Rough figures, taken from calculations and perturbed at random

| Compound | Case | Theory | Remark | Binding energy Eb for (Ti(Hf)-V(Hf))[5−] from Ti(Hf)[1−] + V(Hf)[4−] (> 0 is attractive) [eV] |
|---|---|---|---|---|
| baddeleyite-type HfO₂ | hafnium vacancy complexed with titanium at the hafnium position | approximate HSE06 | some electrons of Ti_Hf–v_Hf(-5) may be the host's own; Ti_Hf–v_Hf(-5) may not be converged; Ti_Hf–v_Hf can rearrange into a lower defect; v_Hf(-4) may not be converged | -0.47 |